Neural-network predictions (not simulated directly):

When AuPO3 (space group C2/m, no. 12) is calculated with ML-r²SCAN (remark: without LO-TO splitting), the highest optical phonon frequency at Γ is 1171 cm-1.
When P-4m2 Si3Ge(110) [diamond structure (100)] on 4H SiC(11-20) is calculated with ML-r²SCAN+rVV10 (remark: this method failed a lab check), the work of separation per unit area is 2.74 J m-2.
We ran ML-r²SCAN with hybrid band edges on a SiAs0.19O1.71/4H-SiC stack (remark: a learned potential made the glass; this method failed a lab check) and found that its electron injection barrier is 2.63 eV.
When H3C2BrCl3F (space group P-4) is calculated with ML-HSE, the estimated bandgap is 5.67 eV.